The (21-30) surface of Y2GeN in P63/mmc was studied in ML-GGA-PBEsol, where its workfunction equals 2.59 eV.

Within ML-r²SCAN, amorphous N70Zr30 oxide (remark: a learned potential made the glass) is found to have a zero-frequency dielectric constant of 10.5.

Within ML-r²SCAN, monoclinic Pt4GeP3 in Pm is found to have a ΔHf of -0.49 eV atom⁻¹.

amorphous La56Nb17Ta14Bi13 oxide was studied in ML-r²SCAN+rVV10 (remark: a learned potential made the glass), where its formation energy per atom equals -3.25 eV atom⁻¹.

monoclinic Li5La5Sn4N12 in P2_1 was studied in ML-r²SCAN, where its bulk modulus B0 equals 99 GPa.

Bi3Nb deposited on a-Al2O3 was studied in ML-r²SCAN (remark: a learned potential made the glass; this method failed a lab check), where its eWF equals 4.39 eV.

trigonal ordered Sr0.25Ca0.75Sb2O6 in P-31m was studied in ML-HSE, where its predicted band-gap energy equals 4.52 eV.

Within ML-r²SCAN, amorphous La–Ti–Al–Hf–O (26.8 at.% La, 6.1 at.% Ti, 2.7 at.% Al, 2.7 at.% Hf and 61.8 at.% O) (remark: a learned potential made the glass) is found to have a zero-frequency dielectric constant of 24.1.

amorphous Si–Ca–Zr–O–N (29.4 at.% Si, 4.6 at.% Ca, 1.4 at.% Zr, 61.4 at.% O and 3.2 at.% N) was studied in ML-r²SCAN+rVV10 (remark: a learned potential made the glass), where its volumetric mass density equals 2.53 g/cm³.

monoclinic GeNb15N20 in Cm was studied in ML-r²SCAN, where its bulk modulus B0 equals 251 GPa.

a (001)-oriented monoclinic Sr2SmAlO5 surface in P2_1/c (from the bulk band edges) was studied in ML-r²SCAN (remark: 4f levels left out), where its VBM depth below vacuum equals 5.14 eV.

a (001)-oriented triclinic ordered K0.25Na2.75AlF6 surface in P1 was studied in ML-r²SCAN, where its surface energy per unit area equals 0.46 J/m².

a film of SnS2(0001) on SiO2(100) (P4_12_12) was studied in ML-r²SCAN+rVV10 (remark: this method failed a lab check), where its work of separation W_sep equals 0.79 J/m².

Within ML-LDA, a (40-1)-oriented monoclinic B13N2 surface in C2/m is found to have a workfunction of 5.23 eV.

Zn0.1875Cd0.8125Se/GaAs0.9375P0.0625 on GaAs(001) was studied in ML-HSE06 + spin-orbit coupling (remark: this method failed a lab check), where its conduction band offset of GaAs0.9375P0.0625 with respect to Zn0.1875Cd0.8125Se equals 0.54 eV.

LuZnGaO4 in R3m was studied in ML-HSE, where its ε_inf equals 3.67.

A neutral V_In center in monoclinic CrIn3 in P2_1/m (In-rich) was studied in ML-r²SCAN+rVV10, where its formation energy E_f equals 0.69 eV.

Within ML-r²SCAN+rVV10, triclinic C13H17ClP2O in P-1 is found to have a hole mass of 9.9 m_0.

monoclinic Cs3Pu2Ni3F15 in C2 was studied in ML-r²SCAN+U, with HSE06's ε∞, where its static k value equals 8.2.

Within ML-r²SCAN+rVV10, N-terminated tungsten carbide-type TaN(10−12) with a Ta(110) overlayer (remark: this method failed a lab check) is found to have a work of separation W_sep of 4.27 J/m².

Within ML-r²SCAN, the (023) surface of TiTa2N4 in Cmcm is found to have a surface energy per unit area of 1.67 J/m².

Within ML-HSE, Er2F5Cl in F222 (remark: 4f levels left out) is found to have a predicted band-gap energy of 7.63 eV.

Within ML-r²SCAN, orthorhombic Sr2CeO4 (distrontium cerate) in Pbam is found to have a bulk modulus B0 of 103 GPa.

A F_O center in triclinic Ba3Nb2O2(AsO4)4 in P-1 was studied in ML-r²SCAN with HSE06 band edges (remark: further charges may be stable), where its ε(+1/0) − Ev equals 3.62 eV.